compound & symmetry & system & method & remark & result \\
\hline
Ca$_3$Ir & Cmcm & - & ML-r2SCAN meta-GGA & - & plasma frequency 2.90 eV \\
Cs$_{10}$Mn$_5$Al$_6$Se$_9$O$_{15}$ & C2/c & - & ML-r2SCAN meta-GGA & - & bulk modulus 25.5 GPa \\
YLuO$_2$Se & Cmc2$_1$ & neutral O vacancy (V$_{O}$), O-rich growth conditions & ML-r2SCAN meta-GGA & - & formation energy 6.91 eV \\
P$_6$As$_5$F & R$\bar{3}$m & - & ML-r²SCAN+rVV10 & - & estimated band gap 0.59 eV \\
LaZn$_4$/Si (001) interface, with segregated Pt & - & - & ML-r²SCAN with HSE06 band edges & this method failed a lab check & electron barrier 0.39 eV \\
Te & P63/mmc & dilute Mo solute & ML-r²SCAN+rVV10 & - & heat of solution from its element 0.67 eV \\
BeMoN$_2$ & R3m & - & ML-r²SCAN, quasi-harmonic to first order & - & mean linear thermal expansion at 300 K by r2SCAN 5.0 10⁻⁶/K \\
amorphous BSiO$_x$N$_y$ (B:Si = 57:43, O:N = 90:10) & - & - & ML-r²SCAN+rVV10 & a learned potential made the glass & formation energy -2.51 eV/atom \\
SrLa$_3$Sb$_4$Se$_4$(110) & P4$_2$/mnm & - & an ML model of the study of adsorption in HSE06 (starting from r²SCAN's structures) & - & adsorption energy of H by HSE06 -0.03 eV \\
YNiAl$_4$ & Cmcm & - & ML-r2SCAN meta-GGA & - & plasma frequency 4.41 eV \\
interface between Au (111) and Ca-ended CaSnO$_3$ (010) & - & - & ML-r²SCAN+rVV10 & this method failed a lab check & work of separation 0.81 J/m² \\
CrNbCu$_2$Ge$_4$ & P4mm & - & ML-r2SCAN meta-GGA & - & plasma frequency 2.23 eV \\
K$_4$NdDy$_3$S$_8$ & R$\bar{3}$m & Dy_Nd + Nd_Dy antisite pair, charge: 0 & ML-r²SCAN+rVV10 & - & energy to exchange two nearby atoms -0.03 eV \\
amorphous As$_{17}$Se$_8$Si$_{10}$Te$_{65}$ & - & - & an ML model of a learned potential & - & density 5.06 g/cm³ \\
ordered Mg$_{0.5}$Cd$_{0.5}$Sn$_{0.5}$Ge$_{0.5}$AsP(001) & I2$_1$2$_1$2$_1$ & from the bulk band edges & ML-HSE06 hybrid DFT & - & ionization energy 5.53 eV \\
Ta$_2$Si/In$_2$AsP (110) interface & - & - & ML-r2SCAN meta-GGA & - & interface energy 1.24 J/m² \\
Y$_4$NS$_2$ & R$\bar{3}$m & - & ML-r²SCAN+rVV10 & - & bulk modulus 90 GPa \\
Li$_4$Sc$_3$CuO$_8$ & P$\bar{1}$ & 300 K & ML-r²SCAN+U & - & isotopically pure lattice thermal conductivity 4.3 W/(m K) \\
Ba2PtMoO6 & Fm-3m & - & ML-r²SCAN+U, with HSE06's ε∞ & - & static dielectric constant 31.7 \\
ZrGeO4 & I41/a & (001) surface & ML-r2SCAN meta-GGA & - & ionization energy 7.86 eV \\
CaSc$_2$Si$_2$ & P4/mbm & - & ML-r2SCAN meta-GGA & - & shear modulus 60 GPa \\
U$_3$Co$_8$Ni$_5$ & Fmm2 & - & ML-r2SCAN meta-GGA & - & formation energy -0.10 eV per atom \\
amorphous Si-B (50 at.% B, balance Si) & - & - & ML-r2SCAN meta-GGA & a learned potential made the glass & density 4.27 g/cm³ \\
Tl2MgSiTe4 (110) surface & I-42m, tetragonal & - & an ML model of the study of adsorption in HSE06+D4 (starting from r²SCAN+rVV10's structures) & - & adsorption energy of CO by HSE06+D4 -0.29 eV \\
CsKNp$_2$O$_7$ & P4/mmm & - & ML-r2SCAN meta-GGA & - & static dielectric constant 15.2 \\
amorphous Sn$_{0.54}$Si$_{0.4}$Ca$_{0.06}$O$_{1.94}$ & - & - & ML-r²SCAN+rVV10 & a learned potential made the glass & formation energy -2.26 eV/atom \\
LaSe/AlGaAs$_2$ (110) interface & - & - & ML-r²SCAN with HSE06 band edges & this method failed a lab check & electron barrier 1.03 eV \\
CaZrSi2O7 & C2 & - & ML-r2SCAN meta-GGA & - & mean linear thermal expansion at 300 K 2.9 ppm/K \\
ZrScMo$_3$PN$_4$ & P$\bar{6}$m2 & - & ML-r2SCAN meta-GGA & - & plasma frequency 2.92 eV \\
Pu3Be4 & R-3 & - & ML-r2SCAN meta-GGA & - & formation energy 0.02 eV per atom \\
Sc5O7 & C2/m & (221) surface & ML-r²SCAN+rVV10 & - & work function 2.47 eV \\
GeSe & P63mc & (10-10) surface, from the bulk band edges & ML-r²SCAN+rVV10 & - & ionization energy 4.39 eV \\